| compound | space group | system | method | result |
|---|---|---|---|---|
| tetragonal B2Be2Ta(001) slab | #139 | - | ML-RPBE | energy of sulfur adsorption with the revised Perdew–Burke–Ernzerhof (RPBE) functional -2.56 eV |
| monoclinic Fe3MgNi2Pt7Sc8(20-1) slab | #12 | - | an ML model of the study of adsorption in HSE06+D4 (starting from r²SCAN's structures) | energy change on oxygen adsorption using the HSE06 hybrid functional with Grimme's D4 dispersion -1.90 eV |
| Ta48Ge15S | P1 | (010) surface | ML-RPBE | energy of sulfur adsorption with the revised Perdew–Burke–Ernzerhof (RPBE) functional -3.07 eV |
| AlTi2O | Cmmm | (100) surface | an ML model of the study of adsorption in HSE06 (starting from r²SCAN's structures) | HSE06 adsorption energy of NH3 -1.02 eV |
| tetragonal Au4Ni2Sr(110) slab | #139 | - | an ML model of the study of adsorption in HSE06 (starting from r²SCAN's structures) | adsorption energy E_ads of F at the HSE06 level -0.99 eV |
| cubic CoFeInTa(110) slab | #216 | - | ML-RPBE | CO adsorption energy using the revised PBE functional of Hammer, Hansen and Nørskov -1.86 eV |
| cubic Ca6Cd3Pt4S3(100) slab | #216 | - | an ML model of the study of adsorption in HSE06 (starting from r²SCAN's structures) | adsorption energy E_ads of S at the HSE06 level -1.75 eV |
| cubic beryllium polonide(110) slab | #216 | - | ML-BEEF-vdW, on RPBE's structures | ΔE_ads of O* (DFT, BEEF-vdW) -0.04 eV |
| rhombohedral GeMo2N4(0001) slab | #160 | - | ML-r²SCAN | adsorption energy E_ads of O at the r2SCAN level 2.38 eV |
| hexagonal AgCuNb(11-23) slab | #187 | - | ML-r²SCAN | adsorption energy E_ads of H at the r2SCAN level -0.77 eV |
| hexagonal NiPtV(0001) slab | #194 | - | ML-BEEF-vdW, on RPBE's structures | ΔE_ads of N* (DFT, BEEF-vdW) 0.27 eV |
| cubic Co4YZn(311) slab | #216 | - | ML-BEEF-vdW, on RPBE's structures | ΔE_ads of S* (DFT, BEEF-vdW) -2.88 eV |
| orthorhombic B6Mo5(100) slab | #65 | - | ML-RPBE | energy of hydrogen adsorption with the revised Perdew–Burke–Ernzerhof (RPBE) functional -0.50 eV |
| orthorhombic dicalcium manganate(201) slab | #55 | - | an ML model of the study of adsorption in HSE06+D4 (starting from r²SCAN's structures) | adsorption energy E_ads of CO calculated using HSE06 with the D4 dispersion correction -1.02 eV |
| monoclinic Mg2N9Zr6(210) slab | #5 | - | ML-RPBE | CH3 adsorption energy using the revised PBE functional of Hammer, Hansen and Nørskov 0.58 eV |
| tetragonal Ta2Ti(103) slab | #139 | - | ML-RPBE | energy of hydrogen adsorption with the revised Perdew–Burke–Ernzerhof (RPBE) functional -0.93 eV |
| orthorhombic Ba3Ga5(111) slab | #63 | - | an ML model of the study of adsorption in HSE06+D4 (starting from r²SCAN's structures) | energy change on fluorine adsorption using the HSE06 hybrid functional with Grimme's D4 dispersion -2.56 eV |
| monoclinic CuHfSe3Tl(001) slab | #11 | - | an ML model of the study of adsorption in HSE06+D4 (starting from r²SCAN+rVV10's structures) | adsorption energy E_ads of CO calculated using HSE06 with the D4 dispersion correction -0.46 eV |
| hexagonal C4HfTi3(10-10) slab | #194 | - | an ML model of the study of adsorption in HSE06+D4 (starting from r²SCAN's structures) | energy change on oxygen adsorption using the HSE06 hybrid functional with Grimme's D4 dispersion -0.95 eV |
| cubic Al8ReZr7(100) slab | #225 | - | ML-RPBE | energy of hydrogen adsorption with the revised Perdew–Burke–Ernzerhof (RPBE) functional -0.78 eV |
| tetragonal AlBeO4Ti(110) slab | #91 | - | ML-RPBE | energy of chlorine adsorption with the revised Perdew–Burke–Ernzerhof (RPBE) functional -1.76 eV |
| monoclinic Mg11PdY(010) slab | #12 | - | an ML model of the study of adsorption in HSE06+D4 (starting from r²SCAN's structures) | adsorption energy E_ads of CO calculated using HSE06 with the D4 dispersion correction -1.47 eV |
| tetragonal Al2AuSc3(105) slab | #123 | - | an ML model of the study of adsorption in HSE06+D4 (starting from r²SCAN's structures) | adsorption energy E_ads of CO calculated using HSE06 with the D4 dispersion correction -2.36 eV |
| monoclinic Ir2Mg3Y(11-3) slab | #12 | - | ML-RPBE | CO adsorption energy using the revised PBE functional of Hammer, Hansen and Nørskov -1.90 eV |